Surrogate-model predictions

1. As1 S3 Y3 (001) surface (No. 11): ML-RPBE DFT-RPBE OH adsorption energy 0.22 eV
2. Ca1 Ge1 Rh2 Si1 (No. 129): ML-r2SCAN meta-GGA plasma frequency ωp 4.25 eV